Surrogate-model predictions for possibly hypothetical materials (not calculations):

Compound	Space group	System	Theory	Result
CaFe3S4	P-43m	T = 300 K	ML-DFT (r2SCAN)	isotopically pure lattice thermal conductivity 3.4 W/(m K)
TlScSe2	R-3m	temperature: 300	ML-DFT (r2SCAN)	mean lattice thermal conductivity with one isotope of each element at 300 K by the Boltzmann equation in r2SCAN 1.54 W/(m K)
Mg3Te2Se	Cc	-	ML-DFT (r2SCAN)	mean lattice thermal conductivity with one isotope of each element at 300 K by the Boltzmann equation in r2SCAN 9.5 W/(m K)
GaGeTe	R-3m	at 300 K	ML-r²SCAN+rVV10	isotopically pure lattice thermal conductivity 15.2 W/(m K)